Estimates, from a fitted model

# ML-estimated thermal conductivity [W m⁻¹ K⁻¹]; ML-estimated Debye temperature [kelvin]; ML-estimated linear thermal expansion coefficient [10⁻⁶/K]; ML-estimated formation energy [eV per atom]
FeScSb 6.6 321 13.3 -0.64
chromium disulfide (CrS2) 13 382 10.1 -0.76
Bi4Re3Cl (P-1) 3.3 134 13.6 0.06
Ba21Ge18Mn4 0.8 174 17.6 -0.62
MoMgC2 23 582 7.5 -0.05
Mg3Fe 16 396 18.9 0.07
Sn5Co4Zn6 16 322 15.6 -0.15
Bi2CdRb2Se5 0.43 159 18.9 -0.75
europium(II) bromide (EuBr2) 1.0 162 23.9 -2.38
NiGe3P4 (I-42m) 8 431 8.1 -0.21
AgKS6 0.9 198 26.1 -0.35
In2CS4 1.4 198 14.7 -0.39
Ca0.94Mg0.06CO3 2.4 502 18.4 -2.51
Tb0.96Y0.04O2 4.3 426 9.8 -3.42
ScTaO4 (P42/mnm) 8 554 4.1 -3.50
AlAgBi4Te6Se2 0.48 154 15.2 -0.29
ZnH4Cl2O8 (P21/c) 1.3 336 31.6 -0.62
As12Mn25Tb2 2.8 320 19.2 -0.38
AgFeSeO 2.6 208 10.1 -0.68
MnH4S2O5 1.5 363 18.7 -1.24
GaNaSe3 1.0 181 17.4 -0.79
La4Si3O12 3.1 448 8.3 -3.65
K0.06Rb2.94B2P3H2O13 1.4 373 25.0 -2.42
Tc6ZnCO24 2.1 268 22.0 -1.44
ScBS3 5.4 379 9.3 -1.33
In2HfS5 1.4 262 12.4 -1.13
aluminum monoselenide (AlSe) 14 243 10.2 -0.98
SnCu7Se5F 0.8 211 15.1 -0.39
CdLaSeO 2.3 242 13.5 -2.28
CdEr2Ge2 (P4/mbm) 14 285 13.0 -0.73
KLaGe2O6 2.2 394 10.9 -2.54
SrBiPbO3F 1.1 214 15.2 -2.09